These calculated values have been blurred a little, so none is exact

## 4H-SiC, substitutional Cl on the C sublattice beside substitutional C on the Si sublattice
approximate HSE06 results
remark: C_Si–Cl_C can rearrange into a lower defect
defect-pair binding energy for C_Si(0) + Cl_C(+2) → C_Si–Cl_C(+2): 2.37 eV